| Compound | Space group | Theory | Room-temperature resistivity [uOhm cm] |
|---|---|---|---|
| CoNiH₂ | P4/mmm | ML-DFT (r2SCAN) | 6 |
| La$_4$PdGa$_{12}$ | Im-3m | ML-DFT (r2SCAN) | 39 |
| Zn2S3 | P-3m1 | ML-PBEsol with spin–orbit coupling | 43 |
| Co$_4$Si$_3$Os$_2$ | P-3 | ML-DFT (r2SCAN) | 72 |
| Y2Sn2Pt3Rh3 | P4mm | ML-DFT (r2SCAN) | 30 |
| LiSc3MnSbTe3 | I-42m | ML-DFT (r2SCAN) | 68 |
| TmNiC$_2$ | Amm2 | ML-DFT (PBEsol) | 61 |
| CoGa$_3$ | Pm-3m | ML-PBEsol with spin–orbit coupling | 31 |
| Ba$_3$IrIn$_3$ | C2/m | ML-DFT (r2SCAN) | 109 |
| NdZn$_2$ | R-3m | ML-DFT (r2SCAN) | 62 |
| PtPdSb | P-62m | ML-DFT (PBEsol) | 36 |
| Si3Mo3CN6 | P4mm | ML-DFT (r2SCAN) | 19 |
| GaIr$_2$La | P4/mmm | ML-DFT (r2SCAN) | 23 |
| HoGa$_5$C$_6$ | I4/m | ML-DFT (r2SCAN) | 45 |
| MgCu$_2$Si | Cmcm | ML-DFT (PBEsol) | 9 |
| ScCoNi2C | I41/acd | ML-DFT (r2SCAN) | 30 |
| Ga$_6$Cu$_5$Ge$_5$ | I4/mmm | ML-DFT (PBEsol) | 16 |
| BaFe3CoB4 | P2/m | ML-DFT (r2SCAN) | 63 |
| Sc$_3$Au$_4$Ge$_4$ | Pmma | ML-DFT (r2SCAN) | 55 |
| AlZr3N2 | I-4m2 | ML-DFT (r2SCAN) | 64 |
| VFe$_6$Rh | P4/mmm | ML-PBEsol with spin–orbit coupling | 15 |
| Ru$_2$B | I4/mcm | ML-DFT (r2SCAN) | 32 |
| Y$_8$RuAg$_2$ | C2/m | ML-DFT (r2SCAN) | 119 |
| Mg$_2$NbIn$_4$ | I4/mmm | ML-DFT (r2SCAN) | 20 |
| Zn$_7$GaCo$_8$ | P-4n2 | ML-DFT (r2SCAN) | 12 |
| Sr$_2$Cu$_3$ | P-3m1 | ML-DFT (r2SCAN) | 13 |
| Li$_2$CuTi | F-43m | ML-DFT (r2SCAN) | 41 |
| NbVAu | P-1 | ML-DFT (r2SCAN) | 60 |
| Hf3MgO | Cmcm | ML-DFT (r2SCAN) | 48 |
| DyBe$_2$Ir$_3$ | P4/mmm | ML-DFT (r2SCAN) | 9 |
| CaSc6Ge3Ir2Pd4 | P21/m | ML-DFT (r2SCAN) | 53 |
| HfZr$_2$Sb$_2$ | P4/mbm | ML-DFT (r2SCAN) | 55 |